## ZrIr2 in contact with Si(110), with Ba segregated at the interface
ML-r2SCAN with HSE06 band edges results
remark: this method failed a lab check
n-SBH: 0.5 eV